Learned estimates of DFT results for materials that may not exist (not first-principles results)

MgCdZn2Se4 (I-4), (100) surface; ML-DFT-r2SCAN; adsorption energy of OH by r2SCAN: 0.57 eV
orthorhombic Ti₃Si (Cmcm), (041) surface plane; ML-DFT-r2SCAN; adsorption energy of NH3 by r2SCAN: -1.47 eV
hexagonal GaZr₃N₂ (P6₃/mmc), (101̄0) surface plane; an ML model of the study of adsorption in HSE06+D4 (starting from r2SCAN's structures); adsorption energy of CO by HSE06+D4: -1.77 eV
hexagonal ordered Ni₃Cd₀.₅Zn₀.₅B₂ (P6₄22), (101̄0) surface plane; an ML model of the study of adsorption in HSE06 (starting from r2SCAN's structures); adsorption energy of F by HSE06: -1.14 eV
MgVC (P-3m1), (0001) surface; ML-DFT-r2SCAN; adsorption energy of F by r2SCAN: -2.35 eV
orthorhombic Sc₃Au₄Pb₄ (Immm), (011) surface plane; ML-DFT-r2SCAN; adsorption energy of H by r2SCAN: -0.13 eV
cubic Fe₉Zn₇ (Pm3̄m), (210) surface plane; an ML model of the study of adsorption in HSE06+D4 (starting from r2SCAN's structures); adsorption energy of H2O by HSE06+D4: -0.71 eV
monoclinic Bi₂FeO₆ (C2/c), (111) surface plane; ML-DFT-r2SCAN; adsorption energy of F by r2SCAN: 0.92 eV
Sc3Ga3Pd5Ru2 (P63/mmc), (0001) surface; ML-RPBE; adsorption energy of C by RPBE: 2.94 eV
Ti3Hf2S (P-3m1), (10-14) surface; an ML model of the study of adsorption in HSE06 (starting from r2SCAN's structures); adsorption energy of OH by HSE06: -2.57 eV
tetragonal CaAg₂Si₂ (I4/mmm), (001) surface plane; ML-DFT-r2SCAN; adsorption energy of S by r2SCAN: -2.00 eV
Ca14Ti7Mn14B14N15 (I4mm), (103) surface; ML-BEEF-vdW, on RPBE's structures; adsorption energy of H by BEEF-vdW: -0.83 eV
trigonal ZnAlCrTe₄ (P3m1), (112̄0) surface plane; an ML model of the study of adsorption in HSE06 (starting from r2SCAN's structures); adsorption energy of CO by HSE06: -0.72 eV
hexagonal OsGd₃ (P6₃/mmc), (0001) surface plane; ML-RPBE; adsorption energy of O by RPBE: -2.70 eV
tetragonal Sr₂Fe₄CuGe₃ (P4̄m2), (001) surface plane; an ML model of the study of adsorption in HSE06+D4 (starting from r2SCAN's structures); adsorption energy of OH by HSE06+D4: -1.71 eV
rhombohedral HgMo₆Se₂S₆ (R3̄), (112̄0) surface plane; ML-RPBE; adsorption energy of OOH by RPBE: 3.59 eV